SrAg2 (C2/m, No. 12) was studied in ML-r2SCAN, where its plasma frequency equals 4.49 eV. Within ML-r2SCAN, glassy Ta63N37 (remark: a learned potential made the glass) is found to have a formation energy of -0.63 eV/atom. Interstitial H in CaSiO3 (P21/c) was studied in an ML model of the study of a defect (r²SCAN, against HSE06's band edges) (remark: further charges may be stable), where its defect's formation energy in mid-gap, under the growth that favours it equals 1.08 eV. Within ML-r²SCAN+rVV10, the Pt3Sn(111)–monolayer MoTe2 interface is found to have a unrelaxed work of separation of 1.14 J/m².